Surrogate-model predictions

{"formula": "Mo3B2(100) [P4/mbm]/TaC(100) [Fm-3m] stack", "xc": "estimated r²SCAN+rVV10", "work of separation [J/m²]": 4.01}
{"formula": "KDyS2(10-14) [R-3m]/RbTbS2(10-14) [R-3m] stack", "xc": "estimated r²SCAN+rVV10", "work of separation [J/m²]": 1.01}
{"formula": "CdTe(110) [F-43m]/Sb2S3(100) [Pnma] stack", "xc": "estimated r²SCAN+rVV10", "work of separation [J/m²]": 0.2}
{"formula": "Hf2Ge(101) [I4/mcm]/Cu(111) [Fm-3m] stack", "xc": "estimated r²SCAN+rVV10", "work of separation [J/m²]": 3.18}
{"formula": "P21/m Ir4Si5(100) on P-62m Pd2Si(10-10)", "xc": "estimated r²SCAN+rVV10", "work of separation [J/m²]": 3.46}
{"formula": "P42/mnm CrO2(100) on P-3m1 SiTe2(01-11)", "xc": "estimated r²SCAN+rVV10", "work of separation [J/m²]": 0.69}
{"formula": "Gd3GaO6(110) [Cmc21]/NaN3(01-12) [R-3m] stack", "xc": "estimated r²SCAN+rVV10", "work of separation [J/m²]": 0.95}
{"formula": "P63mc AlN(0001)B on Fm-3m ZrO2(111)", "xc": "estimated r²SCAN+rVV10", "work of separation [J/m²]": 3.1}